- MoN-terminated δ-MoN-structured MoN(11−20)–Au(001) interface: ML-r2SCAN+rVV10 (remark: this method failed a lab check) work of separation 2.51 J/m²
- B-terminated aluminium diboride-structured ZrB<sub>2</sub>(0001)–Pb(001) interface: ML-r2SCAN+rVV10 (remark: this method failed a lab check) work of separation 2.16 J/m²
- FeSi-structured CoSi(001)–Al(111) interface: ML-r2SCAN+rVV10 (remark: this method failed a lab check) work of separation 2.73 J/m²
- ζ-Fe2N-structured V<sub>2</sub>C(110)–Nb(110) interface: ML-r2SCAN+rVV10 (remark: this method failed a lab check) work of separation 4.49 J/m²
- α-MoB-structured MoB(110)–Ni(001) interface: ML-r2SCAN+rVV10 (remark: this method failed a lab check) work of separation 4.44 J/m²
- SiC(110) (zinc blende type)–Os(0001) interface: ML-r2SCAN+rVV10 (remark: this method failed a lab check) work of separation 4.00 J/m²
- ζ-Fe2N-structured Mo<sub>2</sub>C(111)–Ti(0001) interface: ML-r2SCAN+rVV10 (remark: this method failed a lab check) work of separation 4.79 J/m²
- rock salt-structured TaC(001)–Pt(001) interface: ML-r2SCAN+rVV10 (remark: this method failed a lab check) work of separation 3.71 J/m²
- cubic perovskite-structured SrVO<sub>3</sub>(110)–Ag(111) interface: ML-r2SCAN+rVV10 (remark: this method failed a lab check) work of separation 0.74 J/m²
- Y-terminated aluminium diboride-structured YB<sub>2</sub>(11−21)–Cr(110) interface: ML-r2SCAN+rVV10 (remark: this method failed a lab check) work of separation 2.77 J/m²
- Au(001) on CaO(110) (rock salt structure): ML-r2SCAN+rVV10 (remark: this method failed a lab check) work of separation 1.37 J/m²
- Al(001) on CaTiO3(001) (orthorhombic perovskite structure): ML-r2SCAN+rVV10 (remark: this method failed a lab check) work of separation 1.28 J/m²
- matlockite-structured LaOBr(001)–Ag(111) interface: ML-r2SCAN+rVV10 (remark: this method failed a lab check) work of separation 0.36 J/m²
- TaN(10−10) (tungsten carbide type)–Pb(001) interface: ML-r2SCAN+rVV10 (remark: this method failed a lab check) work of separation 0.83 J/m²
- rock salt-structured NbC(110)–Fe(110) interface: ML-r2SCAN+rVV10 (remark: this method failed a lab check) work of separation 4.58 J/m²
- delafossite-structured PdCoO<sub>2</sub>(01−11)–Rh(001) interface: ML-r2SCAN+rVV10 (remark: this method failed a lab check) work of separation 2.82 J/m²
- orthorhombic perovskite-structured SrHfO<sub>3</sub>(001)–CuZn(110) interface: ML-r2SCAN+rVV10 (remark: this method failed a lab check) work of separation 1.12 J/m²
- calcium hexaboride-structured LaB<sub>6</sub>(111)–Os(0001) interface: ML-r2SCAN+rVV10 (remark: this method failed a lab check) work of separation 3.05 J/m²
- Fe2P-structured Pd<sub>2</sub>Si(0001)–Cu<sub>3</sub>Au(111) interface: ML-r2SCAN+rVV10 (remark: this method failed a lab check) work of separation 2.76 J/m²
- W-terminated tungsten carbide-structured WC(0001)–Mg(0001) interface: ML-r2SCAN+rVV10 (remark: this method failed a lab check) work of separation 2.64 J/m²
- rock salt-structured LiF(110)–Cu(001) interface: ML-r2SCAN+rVV10 (remark: this method failed a lab check) work of separation 0.55 J/m²
- valentinite-structured Sb<sub>2</sub>O<sub>3</sub>(100)–Al<sub>3</sub>Sc(111) interface: ML-r2SCAN+rVV10 (remark: this method failed a lab check) work of separation 0.40 J/m²
- CuAu(101) on Sr-ended SrZrO3(101) (orthorhombic perovskite structure): ML-r2SCAN+rVV10 (remark: this method failed a lab check) work of separation 0.97 J/m²
- Pt(001) on Sr-ended SrVO3(001) (cubic perovskite structure): ML-r2SCAN+rVV10 (remark: this method failed a lab check) work of separation 1.64 J/m²